Properties predicted by machine learning for known or invented materials:

1. ZnS(110) with a HfRh3 overlayer: ML-r²SCAN with HSE06 band edges (remark: this method failed a lab check) n-SBH 1.2 eV
2. 3C-SiC(100) with a Zr2Cu overlayer: ML-r²SCAN with HSE06 band edges (remark: this method failed a lab check) n-SBH 0.3 eV
3. AlGaN2(0001) with a TiB overlayer: ML-r²SCAN with HSE06 band edges (remark: this method failed a lab check) n-SBH 1.1 eV
4. Si(111) with an InBi overlayer, with Ti segregation: ML-r²SCAN with HSE06 band edges (remark: this method failed a lab check) n-SBH 0.5 eV
5. H-terminated diamond(111) with a MoNi3 overlayer: ML-r²SCAN with HSE06 band edges (remark: this method failed a lab check) n-SBH 4.7 eV
6. BP(001) with a HfPd3 overlayer: ML-r²SCAN with HSE06 band edges (remark: this method failed a lab check) n-SBH 1.2 eV
7. AlN(0001) with an AuCu3 overlayer: ML-r²SCAN with HSE06 band edges (remark: this method failed a lab check) n-SBH 2.5 eV
8. c-BN(110) with a Hf5Si3 overlayer: ML-r²SCAN with HSE06 band edges (remark: this method failed a lab check) n-SBH 3.0 eV
9. InAlAs2(110) with a VRh overlayer: ML-r²SCAN with HSE06 band edges (remark: this method failed a lab check) n-SBH 0.5 eV
10. diamond(110) with a PtSi overlayer: ML-r²SCAN with HSE06 band edges (remark: this method failed a lab check) n-SBH 4.4 eV
11. Si(100) with a VNi3 overlayer, with P segregation: ML-r²SCAN with HSE06 band edges (remark: this method failed a lab check) n-SBH 0.5 eV
12. ZnO(10-10) with a PdSb overlayer: ML-r²SCAN with HSE06 band edges (remark: this method failed a lab check) n-SBH 0.2 eV
13. O-terminated diamond(111) with a PtIn2 overlayer: ML-r²SCAN with HSE06 band edges (remark: this method failed a lab check) n-SBH 4.3 eV
14. InGaAs2(110) with a Ti5Ge3 overlayer: ML-r²SCAN with HSE06 band edges (remark: this method failed a lab check) n-SBH -0.2 eV
15. Si(100) with a TaPd3 overlayer, with Sb segregation: ML-r²SCAN with HSE06 band edges (remark: this method failed a lab check) n-SBH 0.5 eV
16. 3C-SiC(110) with a PtSn4 overlayer: ML-r²SCAN with HSE06 band edges (remark: this method failed a lab check) n-SBH 0.7 eV
17. GdB6 on H-terminated diamond(001): ML-r²SCAN with HSE06 band edges (remark: this method failed a lab check; 4f levels left out) n-SBH 4.2 eV
18. NbIr3 on 6H-SiC(0001): ML-r²SCAN with HSE06 band edges (remark: this method failed a lab check) n-SBH 1.7 eV
19. CdTe(001) with a NbC overlayer: ML-r²SCAN with HSE06 band edges (remark: this method failed a lab check) n-SBH 0.3 eV
20. InAlP2(001) with an ErH2 overlayer: ML-r²SCAN with HSE06 band edges (remark: this method failed a lab check; 4f levels left out) n-SBH 0.8 eV
21. AuSn on BP(001): ML-r²SCAN with HSE06 band edges (remark: this method failed a lab check) n-SBH 1.1 eV
22. MgGa2 on Si(001): ML-r²SCAN with HSE06 band edges (remark: this method failed a lab check) n-SBH 0.4 eV
23. MoRh3 on AlGaN2(10-10): ML-r²SCAN with HSE06 band edges (remark: this method failed a lab check) n-SBH 2.2 eV
24. InAs(110) with a VIr3 overlayer: ML-r²SCAN with HSE06 band edges (remark: this method failed a lab check) n-SBH -0.5 eV
25. Hf2Si on β-Ga2O3(100): ML-r²SCAN with HSE06 band edges (remark: this method failed a lab check) n-SBH 0.1 eV
26. AlGaN2(0001) with a PdGa5 overlayer: ML-r²SCAN with HSE06 band edges (remark: this method failed a lab check) n-SBH 1.7 eV
27. AlGaN2(0001) with a ScPd3 overlayer: ML-r²SCAN with HSE06 band edges (remark: this method failed a lab check) n-SBH 2.2 eV
28. InAs(110) with a Ti3Cu4 overlayer: ML-r²SCAN with HSE06 band edges (remark: this method failed a lab check) n-SBH -0.5 eV
29. GaN(0001) with a Ni4B3 overlayer: ML-r²SCAN with HSE06 band edges (remark: this method failed a lab check) n-SBH 1.3 eV
30. AlGaAs2(001) with a MgEr overlayer: ML-r²SCAN with HSE06 band edges (remark: this method failed a lab check; 4f levels left out) n-SBH 0.5 eV
31. InAlAs2(110) with a ZrCr2 overlayer: ML-r²SCAN with HSE06 band edges (remark: this method failed a lab check) n-SBH 0.4 eV
32. NiZn on AlGaN2(000-1): ML-r²SCAN with HSE06 band edges (remark: this method failed a lab check) n-SBH 2.4 eV